About these data: all values are estimated by a machine-learned model of the named method and are neither calculated nor measured. Some random noise has been added.

The relaxed work of separation obtained with surrogate r²SCAN+rVV10 for Zn(0001) bonded to W-terminated WC(0001) with aluminum at 2.0 atoms per nm² in between (remark: this method has passed no lab check, and failed one on pairs that react) is 3.07 J/m2.
According to surrogate r²SCAN+rVV10, the relaxed work of separation (impurity left on the energetically preferred surface) for TiN(001) in contact with Ti-terminated Ti$_{3}$SiC$_{2}$(0001) across an interface containing an amount of magnesium equivalent to 0.55 ML (remark: this method has passed no lab check, and failed one on pairs that react) equals about 1.2 J/m2.
With surrogate r²SCAN+rVV10, the work of separation (relaxed, with the impurity staying on whichever surface gives the lower energy) for the Pd(111)/PtCoO$_{2}$(11$\bar{2}$0) stack with 6.1 atoms of magnesium per square nanometre between the layers (remark: this method has passed no lab check, and failed one on pairs that react) is 2.9 J/m2.
The surrogate r2SCAN meta-GGA number for the relaxed work of separation of Pb(001) on Ti$_{2}$N(111) with 5.2e14 atoms/cm² of carbon where the two meet (remark: not checked against measurements) is 1.0 J/m2.
Surrogate r²SCAN+rVV10 | Pt(111) in contact with PbF$_{2}$(111) across an interface containing an amount of titanium equivalent to 2/3 ML (remark: this method failed a lab check: a work of adhesion's change between two substrates) | separation energy per unit area (after relaxation, impurity kept on the side that minimizes the energy) | 2.75 J/m2
We report the surrogate r²SCAN+rVV10 relaxed separation work (lower of the values for leaving the impurity on the film or on the substrate) for the Re(0001)/PdSi(011) interface with sulfur at a coverage of 0.92 ML (remark: this method has passed no lab check, and failed one on pairs that react) as about 1.0 J/m2.
Surrogate r²SCAN+rVV10 puts the relaxed film-substrate work of separation for Ni(111) on LaInO$_{3}$(100) with carbon at a coverage of 2/3 ML trapped beneath the film (remark: this method failed a lab check: a work of adhesion's change between two substrates) at 0.95 J/m2.
Q: What is the surrogate r2SCAN meta-GGA relaxed work of separation for an interface holding 1.22 ML of nitrogen between In(101) and C-terminated W$_{2}$C(110) (remark: not checked against measurements)? A: 0.8 J/m2.
Surrogate r2SCAN meta-GGA predicts the interfacial work of separation (both surfaces relaxed, impurity retained by the one that binds it more strongly) for the Rh(111)/β-gallia-structured Ga$_{2}$O$_{3}$(010) junction incorporating 0.57 ML of oxygen (remark: not checked against measurements) to be 0.5 J/m2.
The predicted relaxed separation work (lower of the values for leaving the impurity on the film or on the substrate) for the CoAl(110)/MgO(001) interface with chlorine at a coverage of 0.60 ML (remark: this method failed a lab check: a work of adhesion's change between two substrates), using surrogate r²SCAN+rVV10, is 0.7 J/m2.
For an overlayer of TiN(001) on N-terminated Ta$_{2}$N($\bar{1}$2$\bar{1}$1) with 7.8e14 carbon atoms per square centimetre at the buried interface (remark: this method has passed no lab check, and failed one on pairs that react), the work of separation (relaxed separated slabs minus the joined interface, per unit area, with the impurity on its preferred side) at the surrogate r²SCAN+rVV10 level of theory is 1.9 J/m2.
As for Au(001) on HfGeO$_{4}$(001) with 7.7e14 atoms/cm² of titanium where the two meet (remark: not checked against measurements), the separation energy per unit area (after relaxation, impurity kept on the side that minimizes the energy) with surrogate r2SCAN meta-GGA comes out at 2.22 J/m2.
Next is Ag(111) in contact with Ni$_{2}$Si(210) across an interface containing nitrogen at 2.4 atoms per nm² (remark: not checked against measurements), where surrogate r2SCAN meta-GGA puts the relaxed work of separation (impurity left on the energetically preferred surface) at 1.5 J/m2.
In surrogate r2SCAN meta-GGA, the relaxed work of separation associated with the Mo(110)-on-ZrN(110) interface carrying fluorine at an areal density of 9.0 nm^-2 (remark: not checked against measurements) is 0.2 J/m2.
We report the surrogate r²SCAN+rVV10 relaxed interfacial work of separation for Ca(111) on TaN-terminated Ta$_{2}$N($\bar{1}$2$\bar{1}$1) with nitrogen at a coverage of 3/4 ML trapped beneath the film (remark: this method has passed no lab check, and failed one on pairs that react) as about 2.32 J/m2.
The work of separation (relaxed, with the impurity staying on whichever surface gives the lower energy) obtained with surrogate r²SCAN+rVV10 for C49-structured TiSi$_{2}$(010) covered first with chlorine at 13.3 atoms per nm² and then with Bi(0001) (remark: this method has passed no lab check, and failed one on pairs that react) is about 0.6 J/m2.
Next is the Pd(111)/ZnO(10$\bar{1}$0) junction incorporating 9.0e14 atoms/cm² of chlorine (remark: this method failed a lab check: a work of adhesion's change between two substrates), where surrogate r²SCAN+rVV10 puts the film-substrate work of separation (including relaxation, with the impurity remaining on the surface where it is more stable) at 0.8 J/m2.
